formula & space group & case & theory & remark & result \\
\hline
MoTe$_2$(0001) (P6$_3$/mmc)/Th$_3$N$_4$(0001) (R$\bar{3}$m) & - & - & ML-r²SCAN+rVV10 with HSE06 band edges & - & valence band offset of the film with respect to the substrate -0.28 eV \\
AgAlO$_2$(01$\bar{1}$2) (R$\bar{3}$m) with a ZnSnO$_3$(11$\bar{2}$0) (R3c) overlayer & - & - & ML-r²SCAN+rVV10 & this method failed a lab check & ideal work of separation (W$_{sep}$) 1.39 J m⁻² \\
AlGaAs (Al fraction 0.5)/In$_{0.125}$Ga$_{0.875}$As$_{0.5625}$P$_{0.4375}$ heterostructure, (110) orientation, at the in-plane lattice constant of GaAs & - & - & ML-HSE06 with spin–orbit coupling & this method failed a lab check & valence band offset of the first layer with respect to the second layer -0.12 eV \\
Sr$_2$ZnN$_2$(001) (I4/mmm)/Sb$_2$S$_3$(100) (Pnma) & - & - & ML-r²SCAN+rVV10 with HSE06 band edges & - & valence band offset of the film with respect to the substrate 1.20 eV \\
a-(SnO$_2$)$_{0.497}$(Al$_2$O$_3$)$_{0.242}$(TeO$_2$)$_{0.261}$ & - & - & ML-r2SCAN meta-GGA & a learned potential made the glass & low-frequency dielectric constant 12.7 \\
In0.375Ga0.625As0.5625Sb0.4375/In0.25Al0.75As0.4375Sb0.5625 on GaSb(110) & - & - & ML-HSE06 with spin–orbit coupling & this method failed a lab check & conduction band offset of the second layer with respect to the first layer 0.92 eV \\
ScCo$_5$P$_3$ (scandium cobalt phosphide) & Pnma & - & ML-r2SCAN meta-GGA & - & plasma energy 1.44 eV \\
FeInO$_3$ (iron indium oxide) & R$\bar{3}$ & (0001) surface plane & ML-r2SCAN meta-GGA & - & ionisation energy 5.29 eV \\
PtY gate on a-Al$_2$O$_3$ & - & - & ML-r2SCAN meta-GGA & a learned potential made the glass & unrelaxed W$_{sep}$ 2.43 J m⁻² \\
BaAu$_2$ThS$_4$ (barium gold thorium sulfide) & C2/m & (001) surface plane & ML-r2SCAN meta-GGA & - & ionisation energy 3.67 eV \\
MoSb$_4$O$_{12}$ & I4/mmm & - & ML-r²SCAN+U & - & m$_h$* 5.7 m0 \\
BaEr2CoO5 & P63mc & - & ML-r²SCAN+U & without LO-TO splitting & highest-frequency Γ mode without LO–TO splitting 681 cm-1 \\
YPb3 on ZnO(0001) & - & - & ML-r²SCAN with HSE06 band edges & this method failed a lab check & φ$_{Bn}$ -0.50 eV \\
TbTiO$_3$Br & R$\bar{3}$ & - & ML-r2SCAN meta-GGA & 4f levels left out & estimated VBM–CBM gap 3.34 eV \\
TiOs on CdSe(000-1) & - & - & ML-r2SCAN meta-GGA & - & specific interface energy γ$_i$ 0.75 J m⁻² \\
Li$_2$InIO$_6$ & R3 & - & ML-r2SCAN meta-GGA & - & r2SCAN electronic dielectric constant 3.76 \\
Y$_{0.5}$Bi$_{0.5}$ScO$_3$/Ba$_{0.5}$Pb$_{0.5}$HfO$_3$ heterostructure, (001) orientation, at the in-plane lattice constant of SrTiO$_3$ & - & - & an ML model of a dielectric-dependent hybrid with spin–orbit coupling & this method failed a lab check & valence band offset of the first layer with respect to the second layer 0.50 eV \\
ordered Cd$_{0.25}$Mg$_{0.75}$Te & P$\bar{4}$3m & - & ML-r²SCAN+rVV10 & - & direction-averaged coefficient of linear thermal expansion (CLTE) at room temperature 5.1 ×10⁻⁶ K⁻¹ \\
Cu3GaAl2Se6 & C2 & Si on Al's site, in the growth that favours it most & ML-r²SCAN with HSE06 band edges & further charges may be stable & energy of defect formation with the Fermi level at the gap centre 0.75 eV \\
Sn2TeS3 & I-42m & - & ML-r²SCAN+rVV10 & - & conduction-band effective mass 0.31 m0 \\
GaSb/In$_{0.5625}$Al$_{0.0625}$Ga$_{0.375}$As heterostructure, (001) orientation, at the in-plane lattice constant of AlAs & - & - & ML-HSE06 with spin–orbit coupling & this method failed a lab check & valence band offset of the first layer with respect to the second layer 0.97 eV \\
Sr$_2$As$_6$O$_{11}$ & P1 & - & ML-r2SCAN meta-GGA & - & ε$_∞$ 3.58 \\
Na$_2$Tl$_5$Ag$_3$Mg$_2$Cd$_2$S$_{14}$ & P2$_1$ & - & ML-r2SCAN meta-GGA & - & modulus of rigidity 13.1 GPa \\
Mg$_2$Ru$_4$O$_{12}$·8H$_2$O & P$\bar{1}$ & - & ML-r2SCAN meta-GGA & - & modulus of rigidity 23.2 GPa \\
K$_2$Mn$_3$O$_4$ (potassium manganese oxide) & Ibam & - & ML-r²SCAN+rVV10 & without LO-TO splitting & highest-frequency Γ mode without LO–TO splitting 595 cm-1 \\
Fm-3m BaSe(100) on Imma Zn2SnO4(101) [spinel (111)] & - & - & ML-r²SCAN+rVV10 with HSE06 band edges & - & valence band offset of the film with respect to the substrate 1.58 eV \\
Er2HfS5 & Pnma & - & ML-r2SCAN meta-GGA & - & m$_h$* 0.70 m0 \\
MoO$_2$Cl$_2$·H$_2$O & Pmn2$_1$ & - & ML-r²SCAN+rVV10 & without LO-TO splitting & highest-frequency Γ mode without LO–TO splitting 3691 cm-1 \\
amorphous Ga5S74Se21 & - & - & ML-r²SCAN with HSE06's shift & a learned potential made the glass; this method failed a lab check & estimated Tauc optical gap 2.00 eV \\
Nb6C5 on Ge(111) & - & - & ML-r2SCAN meta-GGA & - & specific interface energy γ$_i$ 1.10 J m⁻² \\
BaCo$_4$TeSO$_{12}$ & P2/m & - & ML-r2SCAN meta-GGA & - & direction-averaged coefficient of linear thermal expansion (CLTE) at room temperature 9.2 ×10⁻⁶ K⁻¹ \\
ScRh on Si(110), with segregated Pt & - & - & ML-r²SCAN with HSE06 band edges & this method failed a lab check & φ$_{Bn}$ 0.48 eV \\